Values estimated by a neural network for known or invented materials:

tetragonal GeH₂Ta₅(332) surface (I4/mcm, #140) | ML-r2SCAN meta-GGA | work function φ: 4.20 eV
amorphous Co₀.₇₉C₀.₁₆H₀.₀₅ (mass density 2.095 g cm⁻³) | ML-r2SCAN meta-GGA (remark: a learned potential made the glass) | static dielectric constant: 13.9
triclinic HfLa₂N₂S₂ (P-1, #2) | ML-r2SCAN meta-GGA | high-frequency dielectric constant ε∞: 6.99
monoclinic ordered Sc₁.₅In₀.₅N(100) surface (C2, #5) | ML-r2SCAN meta-GGA | work function φ: 3.36 eV
Hf₅Si₃–CdSe(000-1) interface | ML-r2SCAN with HSE06 band edges (remark: this method failed a lab check) | n-type Schottky barrier: 0.01 eV
amorphous P40Si35B21Ba4 oxide | ML-r2SCAN+rVV10 (remark: a learned potential made the glass) | Young's modulus of elasticity: 48.4 GPa
Ta6Co16Ga7 (Pm), (102) surface | ML-r2SCAN meta-GGA | surface energy: 2.44 J/m2
Sr₀.₅Pb₀.₅Zr₀.₅Sn₀.₅O₃/BaTiO₃ heterostructure on NaTaO₃(001) | an ML model of a dielectric-dependent hybrid with spin–orbit coupling (remark: this method failed a lab check) | valence band offset ΔEv (positive if lower in BaTiO₃): 0.51 eV